Estimates from a network trained on simulations for real and hypothetical materials (not calculations)

interface between Ni2Si and c-BN(001) / ML-r²SCAN / interfacial energy γ: 4.25 J m⁻²
Ag6In5Tl5Sb4As4S24 (C2/c, No. 15) / ML-r²SCAN+rVV10 / conduction-band effective mass: 0.86 m_e
Y7Si4Ni6B (R3m) / ML-r²SCAN, quasi-harmonic to first order / r2SCAN-calculated average linear thermal expansivity at T = 300 K: 10.5 10⁻⁶/K
Ga4AuMn3Mg2 (P-4m2, No. 115) / ML-r²SCAN / modulus of rigidity: 33.2 GPa
NbPtSi on β-Ga2O3(-201) / ML-r²SCAN with HSE06 band edges (remark: this method failed a lab check) / electron barrier height: 0.04 eV
U2SrLi2O7 (I4/mmm, No. 139) / ML-r²SCAN+U / conduction-band effective mass: 5.0 m_e
Ba6NpGeS9 (P-1), Dy-on-Ge substitution / ML-r²SCAN+rVV10 with HSE06 band edges (remark: further charges may be stable; 4f levels left out) / (+/0) CTL above the VBM: 1.46 eV
amorphous Co87Ba13 / ML-r²SCAN (remark: a learned potential made the glass; the modulus is about 15% above a fully relaxed glass's) / Young's modulus E: 73 GPa
CuIn5Se8 (F-43m) / ML-r²SCAN+rVV10 / estimated Eg: 0.00 eV
amorphous Si77Ta23 oxynitride with 35% N / ML-r²SCAN (remark: a learned potential made the glass) / estimated band gap Eg including band-tail states: 2.37 eV
Ta2V (I4/mcm), neutral V vacancy, V-rich / ML-r²SCAN / formation enthalpy: 2.70 eV
Y3AlO6 (Pnnm), (001) surface, from the bulk band edges / ML-HSE / ionization potential: 6.30 eV
P3121 AlAsO4(0001) covered by Fm-3m CaF2(110) / ML-r²SCAN+rVV10 with HSE06 band edges / valence band offset ΔEv (positive if lower in AlAsO4): -1.17 eV
Ni16Ti6Ge7 (Fm-3m, No. 225) / ML-r²SCAN (remark: without LO-TO splitting) / highest-frequency Γ mode without LO–TO splitting: 340 cm-1
barium dimolybdate (Cmc21, No. 36), molybdenum antisite on the barium site (MoBa) / ML-r²SCAN with HSE06 band edges (remark: further charges may be stable) / (0/−) CTL above the VBM: 3.24 eV
Mo3GdBaKO12 (C2, No. 5) / ML-r²SCAN+U, with HSE06's ε∞ / ε(0): 10.2